# Learned estimates of DFT results for materials that may not exist

When amorphous In2O3-SiO2-Ta2O5-Ga2O3 (40.8 mol% In2O3, 8.5 mol% Ta2O5 and 4.6 mol% Ga2O3, balance SiO2) is calculated with ML-DFT-r2SCAN (remark: a learned potential made the glass), the static dielectric constant ε0 is 11.9.
We ran ML-DFT-r2SCAN on amorphous Al54Ta24Ti22 oxide (remark: a learned potential made the glass) and found that its static dielectric constant ε0 is 14.3.
When amorphous ZrO2-Sc2O3-In2O3-SiO2 (18.6 mol% Sc2O3, 9.6 mol% In2O3 and 5.1 mol% SiO2, balance ZrO2) is calculated with ML-DFT-r2SCAN (remark: a learned potential made the glass), the static dielectric constant ε0 is 20.8.
We ran ML-DFT-r2SCAN on amorphous Al0.8Sc0.2OxNy (N/(N+O) = 0.25) (remark: a learned potential made the glass) and found that its static dielectric constant ε0 is 11.2.
When amorphous Sn37Al28Pb25P10 oxide is calculated with ML-DFT-r2SCAN (remark: a learned potential made the glass), the static dielectric constant ε0 is 13.0.
We ran ML-DFT-r2SCAN on amorphous S79Se6Te5W10 (remark: a learned potential made the glass) and found that its static dielectric constant ε0 is 7.00.
We ran ML-DFT-r2SCAN on amorphous Al2O3/ZrO2-doped HfO2 (13.6 mol% Al2O3 and 4.5 mol% ZrO2) (remark: a learned potential made the glass) and found that its static dielectric constant ε0 is 17.1.
We ran ML-DFT-r2SCAN on amorphous Si0.35H0.34B0.19C0.12 (density 1.844 g/cm³) (remark: a learned potential made the glass) and found that its static dielectric constant ε0 is 10.2.